# Neural-network predictions for possibly hypothetical materials

[ML-DFT-r2SCAN] Ti2Ta4W in P-1: B0 = 182 GPa
[ML-r2SCAN+rVV10] Sr3N2 in #164: B0 = 46.3 GPa
[ML-r2SCAN+U] PrHoTiNiO6 in #65: B0 = 185 GPa
[ML-r2SCAN+rVV10] Pb3FeSe2 in #139: B0 = 52 GPa
[ML-DFT-r2SCAN] HfAuSi in Pnma: B0 = 166 GPa
[ML-DFT-r2SCAN] TbMgGa in P2221: B0 = 62 GPa
[ML-DFT-r2SCAN] MnGaAl14 in #166: B0 = 90 GPa
[ML-r2SCAN+U] Cu5Pt4O9 in #121: B0 = 183 GPa
[ML-DFT-r2SCAN] ordered MgHf0.5Zr0.5 in #11: B0 = 63 GPa
[ML-DFT-r2SCAN] Ca2La7Zr3Sc3N6 in #156: B0 = 57 GPa
[ML-DFT-r2SCAN] V2WPt8 in #12: B0 = 265 GPa
[ML-r2SCAN+rVV10] Dy3BiPO in #11: B0 = 77 GPa
[ML-r2SCAN+U+rVV10] Cs4KPu3O12 in #87: B0 = 62 GPa
[ML-r2SCAN+rVV10] BaSr2Cu3S6 in #129: B0 = 60 GPa
[ML-r2SCAN+rVV10] CoZn2Sn in #136: B0 = 108 GPa
[ML-DFT-r2SCAN] TiCo3Si4 in #139: B0 = 207 GPa
[ML-DFT-r2SCAN] Zr9N8 in #162: B0 = 237 GPa
[ML-r2SCAN+rVV10] Na2GeSe3 in P21/c: B0 = 21.9 GPa
[ML-r2SCAN+rVV10] Sr9Re28O6 in #149: B0 = 154 GPa
[ML-DFT-r2SCAN] Ba5Ti2O9 in #5: B0 = 82 GPa
[ML-r2SCAN+rVV10] OsSbS in #4: B0 = 162 GPa
[ML-DFT-r2SCAN] Zr10SN10 in #156: B0 = 235 GPa
[ML-r2SCAN+U] Ho2Ni(SeO4)2·6H2O in #14: B0 = 53 GPa
[ML-DFT-r2SCAN] ScTi2W2MoC6 in P63/mmc: B0 = 307 GPa
[ML-DFT-r2SCAN] In2Ga3Sn3 in Pmmm: B0 = 48.5 GPa
[ML-DFT-r2SCAN] Y10Ta3CuSn2 in #3: B0 = 62 GPa
[ML-DFT-r2SCAN] HoRbN2 in #194: B0 = 80 GPa
[ML-DFT-r2SCAN] TiMo4Al in #12: B0 = 206 GPa
[ML-r2SCAN+U] YbLiO4 in #141: B0 = 115 GPa
[ML-DFT-r2SCAN] CrPd5Te in P4/mmm: B0 = 141 GPa
[ML-r2SCAN+U] Ga2CrSbO6 in #164: B0 = 172 GPa
[ML-r2SCAN+rVV10] Ca2Ir3O8 in R-3m: B0 = 139 GPa